crystal & symmetry & functional & remark & result \\
\hline
1L WS₂–a-Al₀.₉Zr₀.₁O₁.₅₅ interface & - & ML-r2SCAN with hybrid band edges & a learned potential made the glass; this method failed a lab check & conduction band offset of Al₀.₉Zr₀.₁O₁.₅₅ with respect to WS₂ 1.9 eV \\
hexagonal LaCu₂(10-11)/HgSe(100) (F-43m) interface, fit 2 & - & ML-r2SCAN+rVV10 with HSE06 band edges & this method failed a lab check & barrier height ΦBn -0.7 eV \\
Rb2H4TeO6 & C2/c & ML-r2SCAN+rVV10 & - & effective mass of electrons 0.6 m_e \\
La₂Mg₂CuGe₃ & P4/mbm, #127 & ML-r2SCAN & - & bulk resistivity at room temperature 53 μΩ·cm \\